At the ML-r2SCAN level, Mn10Nb3Al2Cu5 (No. 75) shows a wavelength (dip in reflectance) of 484 nm.